These calculated values have been blurred a little, so none is exact.

For the metastable charge-state transition level (2-/-) referenced to the VBM for Ca on Hf's site next to Mg on Hf's site in monoclinic HfO2 (P21/c) (remark: the host may rearrange around Ca_Hf–Mg_Hf(-2)), the approximate r2SCAN meta-GGA value is 0.08 eV.
The approximate HSE06 hybrid DFT value of the metastable charge-state transition level (+/2+) referenced to the VBM for the complex formed by As incorporated on the Si sublattice and As incorporated on the Si sublattice (AsSi–AsSi) in α-quartz silicon dioxide is about 3.25 eV.
Q: What is the approximate r2SCAN meta-GGA metastable charge-state transition level (5+/6+) referenced to the VBM for the complex formed by N in an interstitial position and N in an interstitial position (N_i–N_i) in m-hafnium dioxide (remark: N_i–N_i(+6) may not be converged)? A: 0.48 eV.
The short answer is that the approximate HSE06 hybrid DFT metastable charge-state transition level (-/0) referenced to the VBM for C on O's site next to Cl on O's site in beta-Ga2O3 (C2/m) is 2.62 eV.
Approximate HSE06 hybrid DFT puts the metastable charge-state transition level (0/+) referenced to the VBM for Sn on Hf's site next to a vacancy of O in monoclinic HfO2 (P21/c) at 2.38 eV.
The metastable charge-state transition level (+/2+) referenced to the VBM that approximate HSE06 hybrid DFT assigns to the complex formed by C incorporated on the O sublattice and Sr incorporated on the Zr sublattice (CO–SrZr) in baddeleyite (zirconium oxide) is about 3.04 eV.
The approximate HSE06 hybrid DFT data give the metastable charge-state transition level (0/+) referenced to the VBM for the complex formed by S incorporated on the C sublattice and N in an interstitial position (S_C–N_i) in 4H-carborundum (P63mc) as 2.62 eV.
Within approximate HSE06 hybrid DFT, the metastable charge-state transition level (+/2+) referenced to the VBM for C on P's site next to Cd on In's site in zinc-blende InP (F-43m) (remark: C_P–Cd_In(+2) can rearrange into a lower defect; the host may rearrange around C_P–Cd_In(+2); C_P–Cd_In can rearrange into a lower defect) comes to 0.26 eV.
Using approximate HSE06 hybrid DFT, we find that the metastable charge-state transition level (2-/-) referenced to the VBM for O on As's site next to Si on Ga's site in zinc-blende GaAs (F-43m) (remark: O_As–Si_Ga(-2) has rearranged away from the named sites) is 1.3 eV.
Modelling the complex formed by F incorporated on the O sublattice and a vacant Sn site (FO–VSn) in cassiterite (stannic oxide) (remark: the host may rearrange around F_O–v_Sn(0); F_O–v_Sn can rearrange into a lower defect) with approximate HSE06 hybrid DFT, one finds that the metastable charge-state transition level (-/0) referenced to the VBM is about 2.35 eV.
Here the metastable charge-state transition level (-/0) referenced to the VBM for the complex formed by C incorporated on the O sublattice and H in an interstitial position (C_O–H_i) in hafnium dioxide (Pca21) is given by approximate r2SCAN meta-GGA as about 1.85 eV.
The approximate HSE06 hybrid DFT number for the metastable charge-state transition level (4+/5+) referenced to the VBM of the complex formed by C incorporated on the O sublattice and Mg incorporated on the Ga sublattice (CO–MgGa) in beta-gallia (remark: C_O–Mg_Ga(+5) has rearranged away from the named sites; C_O–Mg_Ga(+5) may not be converged; the host may rearrange around C_O–Mg_Ga(+5)) is about 2.33 eV.
Here the metastable charge-state transition level (2+/3+) referenced to the VBM for C on O's site next to Sn on Hf's site in monoclinic HfO2 (P21/c) is given by approximate r2SCAN meta-GGA as 1.45 eV.
In approximate HSE06 hybrid DFT, the metastable charge-state transition level (-/0) referenced to the VBM associated with the complex formed by Al incorporated on the Zn sublattice and a vacant Te site (AlZn–VTe) in zinc telluride (F-43m) (remark: the host may rearrange around Al_Zn–v_Te(0); the host may rearrange around Al_Zn–v_Te(-1); Al_Zn–v_Te can rearrange into a lower defect) is 1.19 eV.
We report the approximate r2SCAN meta-GGA metastable charge-state transition level (3-/2-) referenced to the VBM for the complex formed by Ga incorporated on the Hf sublattice and Sr incorporated on the Hf sublattice (GaHf–SrHf) in hafnium zirconate (Pc, an ordered alloy) as 0.71 eV.
Within the approximate HSE06 hybrid DFT approximation, the metastable charge-state transition level (-/0) referenced to the VBM for the complex formed by C incorporated on the O sublattice and Nb incorporated on the Hf sublattice (CO–NbHf) in monoclinic hafnium dioxide takes the value about 2.67 eV.
Within the approximate HSE06 hybrid DFT approximation, the metastable charge-state transition level (0/+) referenced to the VBM for the complex formed by Si incorporated on the La sublattice and H in an interstitial position (Si_La–H_i) in hexagonal lanthanum(III) oxide (P-3m1) takes the value about 2.3 eV.
At the approximate r2SCAN meta-GGA level, the metastable charge-state transition level (+/2+) referenced to the VBM for the complex formed by P incorporated on the Si sublattice and H in an interstitial position (P_Si–H_i) in beta-trisilicon tetranitride is 2.38 eV.
